# Neural-network predictions for known or invented materials

Calculations on Pd$_3$Ti/amorphous HfO$_2$ with ML-DFT-r2SCAN (remark: a learned potential made the glass; this method failed a lab check) yield an effective work function of 4.25 eV.

With ML-DFT-r2SCAN, we obtain for the neutral calcium vacancy in hexagonal Ag$_3$SrCa$_2$ (space group #194) (Ca-rich) a formation energy of 1.42 eV.

Calculations on substitutional tellurium on the arsenic site in cubic ordered GaAs$_{0.25}$P$_{0.75}$ (space group #215) with ML-DFT-HSE06 (remark: further charges may be stable) yield a transition level above valence band (0/-1) of 2.12 eV.

Calculations on trigonal WCu$_3$Se$_5$(11$\bar{2}$0) surface (space group #149) with ML-r²SCAN+rVV10 yield a work function of 5.23 eV.

Calculations on BeZnSi2As3P (space group C2) with ML-DFT-HSE06 yield an estimated band gap of 1.67 eV.

Calculations on tetragonal VCs$_4$Se$_4$ (space group #142) with ML-r²SCAN+rVV10 yield a formation energy of -1.33 eV/atom.

Calculations on LaBSi (space group I41md) with ML-r²SCAN, quasi-harmonic to first order yield a mean linear thermal expansion at 300 K by r2SCAN of 8.1 10⁻⁶/K.

With ML-r²SCAN+rVV10, we obtain for K2Ba3Cu2Ge2S10 (space group C2/m) an electron effective mass of 4.3 m_e.

Calculations on the ScAu/Ga$_2$AsP (001) interface with ML-DFT-r2SCAN yield an interface energy of -0.06 J/m².

With ML-r²SCAN+rVV10, we obtain for orthorhombic HgCs$_2$Br$_4$(2 1 0) surface (space group #62) (from the bulk band edges) an ionization potential of 6.50 eV.

With ML-r²SCAN and HSE06, we obtain for NiEr3BS7 (space group P63, #173) an electronic permittivity of 6.63.

Calculations on ML BiOI on a ZrSiSe electrode with ML-r²SCAN+rVV10 with HSE06 band edges (remark: this method failed a lab check) yield an electron barrier of 0.11 eV.